## monolayer MoS2 on ZrTe2
ML-r2SCAN+rVV10 with HSE06 band edges results
remark: this method failed a lab check
electron barrier: 0.82 eV